Values estimated by a neural network for possibly hypothetical materials (not calculations).

compound, space group, functional, result
SrSb2Te4, "P21/m, no. 11", ML-DFT-r2SCAN, hole mass 0.56 m_e
KPaCrO5, "P21, no. 4", ML-DFT-r2SCAN, hole mass 5.3 m_e
NaSrGaF6, "P-31c, no. 163", ML-DFT-r2SCAN, hole mass 27.0 m_e
Mg3Si2C2O10F2, "C2, no. 5", ML-r2SCAN+rVV10, hole mass 11.4 m_e
Ca(VS)2(TaS4)2·4H2O, "P1, no. 1", ML-r2SCAN+U, hole mass 6.7 m_e
ZnSc2CrO6, "Pmc21, no. 26", ML-r2SCAN+U, hole mass 6.3 m_e
BiMnVO5, "P-1, no. 2", ML-DFT-r2SCAN, hole mass 7.7 m_e
Rb2NaSrBr5, "Cmc21, no. 36", ML-r2SCAN+rVV10, hole mass 5.6 m_e
C2H8Cl6CuBHf, "P21/c, no. 14", ML-r2SCAN+rVV10, hole mass 18.2 m_e
V2WO8, "Cmm2, no. 35", ML-r2SCAN+rVV10, hole mass 2.30 m_e
Sr2Ti3O8, C2/m, ML-r2SCAN+U, hole mass 2.56 m_e
C14H17BrN2, P21, ML-r2SCAN+rVV10, hole mass 9.6 m_e
BeZnGa4Fe4Ni2O16, "P1, no. 1", ML-r2SCAN+U, hole mass 4.9 m_e
KLi2(NH)(NH2), "Pm, no. 6", ML-DFT-r2SCAN, hole mass 2.13 m_e
MnV2O7, "R-3, no. 148", ML-DFT-r2SCAN, hole mass 9.0 m_e
CuZn2F6, P21/c, ML-DFT-r2SCAN, hole mass 20.0 m_e
VCdCu2PO8, "Cc, no. 9", ML-DFT-r2SCAN, hole mass 9.2 m_e
Y6ReO12, "R-3, no. 148", ML-DFT-r2SCAN, hole mass 12.2 m_e
NaYGeSe4, P21, ML-r2SCAN+rVV10, hole mass 0.84 m_e
NaScSiO4, "C222, no. 21", "ML-r2SCAN+rVV10, averaged at 300 K", mean hole mass 3.09 mₑ
Na3Pb2US6, C2/m, ML-DFT-r2SCAN, hole mass 1.43 m_e
CsMgPdF5, "Imma, no. 74", ML-DFT-r2SCAN, hole mass 1.59 m_e
Li2CaPdF6, "R3, no. 146", ML-DFT-r2SCAN, hole mass 31.3 m_e
Cs6IBr5, "C2/m, no. 12", ML-r2SCAN+rVV10, hole mass 5.3 m_e
AlF4, C2/m, ML-r2SCAN+rVV10, hole mass 8.3 m_e
Ba2CdPo2F2, "P-4m2, no. 115", ML-r2SCAN+rVV10, hole mass 0.70 m_e
CuBe3AlO5, "R3m, no. 160", ML-DFT-r2SCAN, hole mass 3.3 m_e
KZrP3O10, "P212121, no. 19", ML-DFT-r2SCAN, hole mass 12.0 m_e
Ca3Sc2(SO3)6, "P21, no. 4", ML-DFT-r2SCAN, hole mass 16.7 m_e
C14H11ClN2O, "P-1, no. 2", ML-r2SCAN+rVV10, hole mass 8.5 m_e
CuInSb2S5, "Cmmm, no. 65", ML-DFT-r2SCAN, hole mass 0.81 m_e
K7CaY2B15O30, "R32, no. 155", ML-DFT-r2SCAN, hole mass 4.2 m_e